{"compound": "hexagonal Zr₂CoP₂", "space_group": "P6₃/mmc", "method": "ML-r²SCAN", "largest on-site spin moment (sphere-integrated) [μB]": 0.71}
{"compound": "MnCu5S", "space_group": "P4/mmm", "method": "ML-r²SCAN", "largest on-site spin moment (sphere-integrated) [μB]": 3.94}
{"compound": "triclinic CaScFeSn₂Au", "space_group": "P1̄", "method": "ML-r²SCAN", "largest on-site spin moment (sphere-integrated) [μB]": 2.70}
{"compound": "orthorhombic CaMnF₄", "space_group": "Cmcm", "method": "ML-r2SCAN+U", "largest on-site spin moment (sphere-integrated) [μB]": 4.25}
{"compound": "monoclinic BaCa₆Co₅Si₇Mo₆", "space_group": "P2₁/c", "method": "ML-r²SCAN", "largest on-site spin moment (sphere-integrated) [μB]": 1.22}
{"compound": "triclinic LiAl₂Cr₃Te₈", "space_group": "P1̄", "method": "ML-r²SCAN", "largest on-site spin moment (sphere-integrated) [μB]": 3.18}
{"compound": "tetragonal Sc₂NdIr₅B₂", "space_group": "P4/mbm", "method": "ML-r²SCAN", "remark": "4f moments left out", "largest on-site spin moment (sphere-integrated) [μB]": 0.22}
{"compound": "triclinic Y₁₆WMo₁₅O₄₈", "space_group": "P1̄", "method": "ML-r2SCAN+U", "largest on-site spin moment (sphere-integrated) [μB]": 1.77}
{"compound": "monoclinic CaLaCo₃O₈", "space_group": "C2/m", "method": "ML-r2SCAN+U", "largest on-site spin moment (sphere-integrated) [μB]": 0.92}
{"compound": "Sr2MnPt4Mg3", "space_group": "P-4m2", "method": "ML-r²SCAN", "largest on-site spin moment (sphere-integrated) [μB]": 4.11}
{"compound": "trigonal LiB₃Co₂O₉", "space_group": "P3̄m1", "method": "ML-r2SCAN+U", "largest on-site spin moment (sphere-integrated) [μB]": 0.84}
{"compound": "tetragonal NiMgPdF₆", "space_group": "P4₂nm", "method": "ML-r2SCAN+U", "largest on-site spin moment (sphere-integrated) [μB]": 1.72}